All results below come from a machine-learned surrogate that estimates what the named method would give; none is a calculation or measurement. Some random noise has been added.

For a pair of adjacent defects in Ge comprising one Ca atom in place of a host Ge atom and a substitutional O atom, we find the ML-HSE06 neutral binding energy (referenced to the two isolated neutral defects, positive if pairing is favoured) to be 3.45 eV.
Q: What is the ML-r2SCAN interfacial segregation energy (energy at the preferred interface site, taking the semiconductor interior as zero) for an interstitial Ni atom where amorphous Ga2O3 meets Si3Ge(001) (remark: an idealized interface; a learned potential made the glass)? A: -0.48 eV.
The short answer is that the ML-HSE06 complex binding energy (sum of the two neutral formation energies minus that of the neutral pair) for zircon, ZrSiO4 with one N atom in an interstitial position sitting right next to one As atom in place of a host O atom is about 3.3 eV.
Within ML-HSE06, the binding energy (separated minus paired, all defects neutral) for an extra Sc atom between lattice sites paired with a single Be atom replacing Si at nearest-neighbour distance in Si (Fd-3m) comes to about 2.4 eV.
The pair binding energy (energy of the isolated neutral defects minus that of the neutral pair) obtained with ML-HSE06 for an extra H atom between lattice sites paired with an interstitial Mn atom at nearest-neighbour distance in SiGe (F-43m) is 1.64 eV.
Applied to TaN(110) (rock salt structure) coated with Cr(110), with Cl at an areal density of 13.5 nm^-2 at the boundary (remark: not checked against measurements), ML-r2SCAN gives the relaxed adhesion energy (work per area to split the interface, minimized over which surface keeps the impurity) as 2.50 J/m².
With exchange and correlation described by ML-r2SCAN+rVV10, the separation energy per unit area (after relaxation, impurity kept on the side that minimizes the energy) for the Pd(111)/rock salt-type TiN(110) interface after the addition of 7.9 atoms of Mg per square nanometre (remark: this method has passed no lab check, and failed one on pairs that react) is about 3.3 J/m2.
The entry for an interface between HfRh and Si(001) containing an extra Ru atom between lattice sites (remark: an idealized interface) records the ML-r2SCAN best-site segregation energy (interface minus semiconductor interior) as -3.08 eV.
If ML-HSE06 is used for F at a site normally held by Ge paired with N occupying one Si site at nearest-neighbour distance in SiGe, ordered as zinc blende (the real alloy is random), the resulting binding energy (drop in energy from two distant neutral defects to one neutral pair) is 1.5 eV.
As for W at a site normally held by Si paired with an extra S atom between lattice sites at nearest-neighbour distance in SiGe, ordered as zinc blende (the real alloy is random), the neutral-state binding energy with ML-HSE06 comes out at about 1.58 eV.
